Estimated by a model fitted to DFT

Compound  Theory  Remark  Work of separation [J/m²]
Sr2Ge(001)/AlPO4(0001)  ML-predicted r2SCAN+rVV10  -  2.2
Pd2Si(0001)/Y2C(0001)  ML-predicted r2SCAN+rVV10  -  3.7
Sr2Si(001)/NdPO4(010)  ML-predicted r2SCAN+rVV10  -  0.9
Rh(111) on a V2O5(001) substrate  ML-predicted r2SCAN+rVV10  this method failed a lab check: a work of adhesion's change between two substrates  1
Fm-3m Rh2P(110) on P63mc MgTe(11-20)  ML-predicted r2SCAN+rVV10  this method failed a lab check: work of separation  1.1
ScAl3(111)/Ag(110)  ML-predicted r2SCAN+rVV10  -  2.1
ScS(100)/SbI3(10-11)  ML-predicted r2SCAN+rVV10  this method failed a lab check: work of separation  0.8
I4/mmm Pt2Si(112) on Fm-3m La(111)  ML-predicted r2SCAN+rVV10  -  3.8
rhombohedral Al2O3(0001)/BaS3(100)  ML-predicted r2SCAN+rVV10  -  1
Im-3m Fe(100) on Pnma SrRuO3(010)  ML-predicted r2SCAN+rVV10  -  4.4
cubic C(111)/TlAgTe(001)  ML-predicted r2SCAN+rVV10  -  1.3
I4/mcm Ta2B(211) on I4/mmm Bi2O2Se(101)  ML-predicted r2SCAN+rVV10  this method failed a lab check: work of separation  2.4